# Surrogate-model predictions for possibly hypothetical materials

According to ML-r2SCAN+rVV10 with HSE06 band edges, a film of hexagonal AlN(0001)A on cubic ZnTe(110) has a VBO (film relative to the substrate) of -2.26 eV.
At the ML-DD-RSH-CAM level, the point defect Vac_Se in CsTlSeO₄ in I-4, No. 82 (remark: further charges may be stable) shows a transition level ε(0/+) measured from the VBM of 3.29 eV.
According to ML-r2SCAN meta-GGA, NaInTe₂ (sodium indium telluride) in Pna2₁, No. 33 (remark: without LO-TO splitting) has a highest-frequency Γ mode without LO–TO splitting of 198 cm⁻¹.
At the ML-r2SCAN+U level, NiMnSc₂O₆ (nickel manganese scandium oxide) in R3, No. 146 (at 300 K) shows a κL (isotopically pure) of 12.2 W/m-K.
At the ML-DFT-LDA level, intermetallic SrY₂Ag₆ in P6/mmm, No. 191 shows a compression modulus of 72 GPa.
At the ML-r2SCAN+rVV10 level, SrCuScTe₃ (strontium copper scandium telluride) in Cmce, No. 64 (remark: without LO-TO splitting) shows a highest-frequency Γ mode without LO–TO splitting of 222 cm⁻¹.
At the ML-r2SCAN+rVV10 with HSE06 band edges level, the point defect O_Te in BiScTe₃ (bismuth scandium telluride) in R3m, No. 160 (in the growth that favours it most) (remark: further charges may be stable) shows a formation energy ΔEf with the Fermi level at the center of the bandgap of 1.45 eV.
According to ML-HSE06 hybrid DFT, AgCrZrO4 in Cm has an optical dielectric constant of 4.56.
According to ML-r2SCAN meta-GGA, TiFeCoIn in F-43m has a compression modulus of 122 GPa.
According to ML-HSE06 hybrid DFT, the (20-23) surface of NaBeP in P63/mmc (from the bulk band edges) has an E_vac − E_VBM of 4.37 eV.
At the ML-r2SCAN meta-GGA level, intermetallic AuIn₃ in I-42m, No. 121 shows a bare plasma frequency ωpl of 5.48 eV.
According to ML-r2SCAN+rVV10, the (130) face of RbCuThS₃ (rubidium copper thorium sulfide) in Cmcm, No. 63 has an E_vac − E_VBM of 4.33 eV.
According to ML-r2SCAN+rVV10 with HSE06 band edges, Cu₃Au(111)/single-layer h-BN (remark: this method failed a lab check) has an electron barrier height of 3.27 eV.
According to ML-r2SCAN+rVV10, the (010) face of calcium metatantalate in Pbam, No. 55 has a surface energy σ of 1.07 J/m2.
According to ML-r2SCAN+rVV10 with HSE06 band edges, a film of MoSi2-type OsAl₂(101) on cubic NaCl(100) has a VBO (film relative to the substrate) of 4.40 eV.
According to ML-r2SCAN+rVV10, Pb₀.₆₆Hf₀.₃₄O₁.₁₅N₀.₁₃ glass (remark: a learned potential made the glass) has a Young's modulus of elasticity of 48.3 GPa.
According to ML-r2SCAN+rVV10, the yttrium–sulfur anti-site defect pair in Y₅AgS₈ (yttrium silver sulfide) in P6₅22, No. 179 (charge: 0) has a formation energy of a close antisite pair of 7.92 eV.
At the ML-GW (G0W0@r2SCAN) level, Fr₃AsO₄ in P-43n, No. 218 shows a predicted band-gap energy of 5.51 eV.
According to an ML model of a learned potential, Ga₈Ge₅₆Sb₁₂Se₂₄ glass (at.%) has a mass density of 5.00 g/cm^3.
According to ML-r2SCAN meta-GGA, the (312) surface of ZnBe4O5 in Imm2 has a surface energy σ of 1.38 J/m2.
According to ML-r2SCAN+rVV10 with HSE06 band edges, ZrN(100)/single-layer PbI₂ (remark: this method failed a lab check) has an electron barrier height of 0.45 eV.
According to ML-HSE06 hybrid DFT, Y₃V₂In₃PbBr₁₈ in P-1, No. 2 has a predicted band-gap energy of 2.88 eV.
According to ML-r2SCAN with HSE06 band edges, the point defect In_Cd in Cd₃ZnS₄ (cadmium zinc sulfide) in P-43m, No. 215 (remark: further charges may be stable) has a transition level ε(0/+) measured from the VBM of 2.32 eV.
According to ML-r2SCAN meta-GGA, Mo4Ta3Nb in Im-3m has a modulus of rigidity of 82 GPa.
At the ML-r2SCAN+rVV10 level, Al₂O₃–MgO–ZrO₂ glass (40.8 mol% Al₂O₃, 40.8 mol% MgO, 18.3 mol% ZrO₂) (remark: a learned potential made the glass) shows a Young's modulus of elasticity of 138 GPa.
According to ML-r2SCAN+rVV10 with HSE06 band edges, cubic MgAl₂O₄(111) covered by cubic TiN(100), coincidence cell 3 (remark: this method failed a lab check) has an electron barrier height of 2.58 eV.
According to ML-r2SCAN+rVV10, the Cu₃Au(111)/NaCl(110) (rock salt type) interface (remark: this method failed a lab check) has a work of separation of 0.51 J/m2.
At the ML-r2SCAN+rVV10 level, InGa₂Sb₃ (indium gallium antimonide) in Cc, No. 9 (remark: without LO-TO splitting) shows a highest-frequency Γ mode without LO–TO splitting of 220 cm⁻¹.
According to ML-r2SCAN with HSE06 band edges, the point defect Cd_Na in NaAl₄Ag₃O₈ (sodium aluminum silver oxide) in P-3, No. 147 (remark: further charges may be stable) has a transition level ε(0/+) measured from the VBM of 2.84 eV.
At the ML-HSE06 with spin–orbit coupling level, Hg0.1875Zn0.8125S0.9375Se0.0625/Ge on Si0.5Ge0.5(001) (remark: this method failed a lab check) shows a VBO (first layer relative to the second layer) of -1.75 eV.
At the ML-r2SCAN meta-GGA level, amorphous SiO₂/HfO₂ with a dipole layer of Al oxide (10.9×10¹⁴ cations/cm²) (remark: a learned potential made the glass; this method failed a lab check; the HfO2 is largely crystalline) shows a shift in threshold voltage of 0.200 V.
At the ML-r2SCAN meta-GGA level, ScSiSb in F-43m, No. 216 (at 300 K) shows a κL (isotopically pure) of 9.1 W/m-K.